Estimates, from a fitted model

Columns: ML-estimated bandgap [electronvolts]; ML-estimated volume per atom [Å³]
Tl0.9Cu0.1InSe2: 1.57, 28
Mn<sub>0.749</sub>Mg<sub>0.321</sub>Al<sub>1.94</sub>O<sub>4</sub>: 5.23, 9.9
Sr<sub>3</sub>BiO<sub>3</sub>F<sub>3</sub>: 3.59, 16.9
Mg<sub>0.46</sub>Ga<sub>2</sub>Zn<sub>0.54</sub>O<sub>4</sub>: 4.71, 10.4
Zr<sub>0.97</sub>Ti<sub>0.03</sub>S<sub>3</sub>: 1.95, 21
PbS<sub>0.7</sub>O<sub>0.3</sub>: 0.86, 24
La<sub>2</sub>Pd<sub>3</sub>Bi<sub>2</sub>O<sub>12</sub>: 1.25, 13.6
AgGaS<sub>1.59</sub>Te<sub>0.41</sub>: 2.26, 23
Li<sub>2</sub>SiTeO<sub>6</sub>: 5.12, 10.0
Ge<sub>0.5</sub>Sn<sub>0.5</sub>S (Pnma): 1.38, 23
SrZnSnSe<sub>4</sub>: 2.13, 28
Na<sub>9</sub>TbTe<sub>6</sub>: 2.25, 31
Lu<sub>0.2</sub>Tb<sub>0.8</sub>VO<sub>4</sub>: 3.56, 13.5
Ge<sub>0.37</sub>Sn<sub>0.63</sub>Sb<sub>4</sub>Te<sub>7</sub>: 0.36, 32
Zn<sub>0.82</sub>Sn<sub>0.18</sub>Te: 1.60, 29
BaCa0.04Se0.96: 3.44, 35
Sr2P1.5Sb0.5S5: 2.79, 25
Co2Os2O7: 0.41, 10.3
Ba<sub>2</sub>Mg<sub>0.8</sub>Zn<sub>0.2</sub>MoO<sub>6</sub> (Fm-3m): 2.77, 13.2
Cs<sub>2</sub>KInBr<sub>6</sub>: 3.54, 37
GaBi0.99Zn0.01TeO6: 3.52, 12.7
SbOI: 2.27, 25
ZnSc<sub>2</sub>S<sub>2.9</sub>Se<sub>1.1</sub>: 1.86, 21
Cu<sub>2</sub>SbPO<sub>6</sub>: 2.23, 12.5
CuMgO2: 1.68, 9.6
Al<sub>0.85</sub>Ga<sub>0.15</sub>As<sub>0.556</sub>Sb<sub>0.444</sub>: 1.54, 25
Cs<sub>0.93</sub>Rb<sub>0.07</sub>GaSe<sub>2</sub>: 2.80, 33
Zn<sub>0.7</sub>S<sub>0.75</sub>Ga<sub>0.3</sub>P<sub>0.25</sub>: 2.78, 20
LiSr<sub>0.75</sub>Ca<sub>0.25</sub>Al<sub>3</sub>N<sub>4</sub>: 4.04, 11.4
RbGe(CuO<sub>2</sub>)<sub>2</sub>: 2.25, 15.0
RbSc(SO<sub>3</sub>)<sub>2</sub>: 5.47, 15.8
Gd(AlS<sub>2</sub>)<sub>3</sub>: 2.89, 21